Estimates for ideal, clean interfaces

CuAu3(100) grown on IrO2(110)
functional: ML-estimated r2SCAN+rVV10
work of separation: 2.15 J/m²